ML estimates.

ML-DFT (r2SCAN) predicts that Zn$_{15}$Ga$_{22}$Ag$_{2}$ intermetallic (I4/mmm, tetragonal) has a bare plasma frequency ω$_{pl}$ of 6.07 eV.
ML-DFT (r2SCAN) gives YRh$_{3}$Nb$_{7}$ intermetallic (R$\bar{3}$c, rhombohedral) a bare plasma frequency ω$_{pl}$ of 2.99 eV.